Estimates, from a fitted model

# ML-estimated bulk modulus [GPa]; ML-estimated Debye temperature [K]
FeGaTm₂O₆ is 188, 469
Y₂As₄Pb₂O₁₁ is 59, 287
Ni2Mn1.5In0.5 is 116, 311
LiPbO₂Cl is 37.9, 220
CaTi₀.₃₄Si₁.₆₆O₅ is 116, 624